Estimated by a model fitted to DFT

ML-estimated HSE06 run on silicon, Pd_Si substitutional defect as a nearest neighbour of substitutional Pd on the Si site finished: charge-neutral pair binding energy = 1.27 eV
ML-HSE06 run on bixbyite Sc2O3, single Li interstitial next to the Sn_Sc substitutional defect finished: association energy for Sn_Sc(-1) + Li_i(-1) → Sn_Sc–Li_i(-2) = 0.34 eV
ML-HSE06 run on α-Al2O3 in R-3c, interstitial Fe next to interstitial O finished: fixed-charge binding energy for Fe_i(+1) + O_i(-1) → Fe_i–O_i(0) = 2.15 eV
ML-estimated HSE06 run on wurtzite AlN in P63mc, nearest-neighbor pair of a Zn_Al substitution and Cd on the Al site finished: pair binding energy for a Fermi level at mid-gap = -0.56 eV
ML-predicted HSE06 run on 3C-SiC, substitutional Ca on the Si site immediately neighbouring a single P atom replacing Si finished: binding energy (positive if they attract) (Ca_Si(-1) + P_Si(+1) → Ca_Si–P_Si(0)) = 0.79 eV
estimated HSE06 run on fluorite CaF2, Al_Ca substitutional defect and one S atom in place of a host F atom on neighbouring sites finished: binding energy (positive if they attract) (Al_Ca(+1) + S_F(+1) → Al_Ca–S_F(+2)) = 0.83 eV
ML-HSE06 run on wurtzite GaN, nearest-neighbor pair of Sn on the Ga site and Li in place of one Ga atom finished: binding energy (positive if they attract) (Li_Ga(-1) + Sn_Ga(+1) → Li_Ga–Sn_Ga(0)) = 0.63 eV
ML-HSE06 run on quartz (SiO2) in P3221, complex of one Na atom in an interstitial position and Ba on the Si sublattice at nearest-neighbour separation finished: binding energy (positive if they attract) (between neutral defects) = 6.87 eV
estimated HSE06 run on zinc-blende GaSb, Al-on-Ga substitution as a nearest neighbour of Ag on the Ga sublattice finished: binding energy for all-neutral constituents = 0.04 eV
ML-HSE06 run on InGaZnO4 in P2/m, nearest-neighbor pair of Y in place of one Ga atom and a Li atom occupying a Zn site, an ordered alloy finished: energy released by the reaction Li_Zn(-1) + Y_Ga(0) → Li_Zn–Y_Ga(-1) = 0.1 eV
ML-predicted HSE06 run on monoclinic Ga2O3, substitutional Hf on the Ga site paired with a single Hf atom replacing Ga at nearest-neighbour distance finished: binding energy evaluated at the host's own trapped hole's level = -0.32 eV
estimated HSE06 run on rutile GeO2, Na occupying one Ge site paired with F occupying one O site at nearest-neighbour distance finished: energy gain upon F_O(+1) + Na_Ge(+1) → F_O–Na_Ge(+2) = 0.73 eV
ML-estimated HSE06 run on zinc-blende GaAs in F-43m, tin at a gallium site beside cadmium in place of one gallium atom finished: binding energy (positive if they attract) (Cd_Ga(-1) + Sn_Ga(+1) → Cd_Ga–Sn_Ga(0)) = 0.27 eV
surrogate HSE06 run on monoclinic ZrO2, As on Zr's site next to Ba on Zr's site finished: defect-pair binding energy for As_Zr(-3) + Ba_Zr(-2) → As_Zr–Ba_Zr(-5) = -0.58 eV
ML-estimated HSE06 run on In0.5Ga0.5As, with In and Ga in alternate (001) planes (the real alloy is mostly random), P on As's site next to Zn on Ga's site finished: binding energy (positive if they attract) (between neutral defects) = 0.03 eV
ML-HSE06 run on bixbyite In2O3, P_In-O_i complex finished: reaction energy gain for P_In(+2) + O_i(-2) → P_In–O_i(0) = 2.45 eV
estimated HSE06 run on zircon-type ZrSiO4, Be substituting for Si as a nearest neighbour of substitutional Br on the O site finished: binding energy when E_F lies at the valence band's top = 2.55 eV
estimated HSE06 run on rutile SnO2, C_Sn-Fe_i pair finished: binding energy (positive if they attract) (C_Sn(0) + Fe_i(+2) → C_Sn–Fe_i(+2)) = 1.86 eV
surrogate HSE06 run on HfZrO4 in Pc, O monovacancy next to one Fe atom in place of a host Zr atom, an ordered alloy finished: stabilization energy of the pair in Fe_Zr(+1) + v_O(+2) → Fe_Zr–v_O(+3) = 0.26 eV
ML-estimated HSE06 run on bulk 2H-WSe2, complex of C in place of one W atom and Mn on the W site finished: binding energy (positive if they attract) (C_W(-2) + Mn_W(0) → C_W–Mn_W(-2)) = 0.15 eV
ML-HSE06 run on litharge-type SnO, Si_Sn-V_Sn complex finished: charge-conserving binding energy for Si_Sn(0) + v_Sn(-2) + h⁺ → Si_Sn–v_Sn(-1) = 0.4 eV
ML-predicted HSE06 run on diamond-cubic Ge, C at a Ge site paired with a Cl_i interstitial finished: binding energy of the complex formed via C_Ge(0) + Cl_i(0) → C_Ge–Cl_i(0) = 0.55 eV
ML-estimated HSE06 run on polar orthorhombic HfO2 in Pca21, iron replacing a hafnium atom beside aluminum at a hafnium site finished: binding energy (attraction positive) for Al_Hf(0) + Fe_Hf(+1) → Al_Hf–Fe_Hf(+1) = 0.5 eV
surrogate HSE06 run on molybdenite (MoS2) in P63/mmc, nearest-neighbor pair of substitutional Si on the Mo sublattice and a Li_Mo substitution finished: binding energy (positive if they attract) (between neutral defects) = 1.04 eV